Q: What does ML-r2SCAN+rVV10 give for Au(111) covered by δ-NbN(100), fit 2?
A: The ΔΦ (NbN relative to Au) is -2.14 eV.

Task: estimate the ML-r²SCAN result for BiNi4Ga in C2/m.
Answer: reflectance at a wavelength of 650 nm 59.3 %

Q: What does ML-r²SCAN give for Li4Sb2S in I4/mmm?
A: The imaginary part of the interband dielectric function at 5 eV is 6.32.

Q: What does ML-r²SCAN give for LaMgIn2 in P4/mmm?
A: The atomisation energy per atom is 3.09 eV atom⁻¹.

Task: estimate the ML-r²SCAN result for KY(CO3)2 in C2/c.
Answer: sum of IR intensities 8471 km/mol

Q: What does ML-r2SCAN+rVV10 give for MnY2Te4 in P222_1?
A: The estimated hydrostatic deformation potential of the lowest direct gap (dE/d ln V) is 3.20 eV.

Q: What does ML-r²SCAN give for LaYBiRhO6 in Imm2?
A: The maximum phonon gap is 8 cm^-1.

Q: What does ML-r2SCAN+rVV10 give for Ba14Sr7Ti2Zn15Ir14 in R-3m?
A: The elastic stiffness C44 is 10.9 GPa.

Task: estimate the ML-r²SCAN result for Mg5Zn3WSi3O17 in P1.
Answer: splitting between the lowest and second-lowest conduction bands 0.33 eV

Q: What does ML-r²SCAN give for ordered SnMo1.5W1.5 in Fdd2?
A: The reflectance at a wavelength of 450 nm is 56.5 %.

Q: What does ML-r²SCAN give for Li5Rh3O8 in R-3m?
A: The average elastic wave velocity v_m is 3.78 km/s.

Q: What does ML-r2SCAN with HSE06 band edges give for PdAs2 on AlN(10-10) (remark: this method failed a lab check)?
A: The p-type Schottky barrier is 2.86 eV.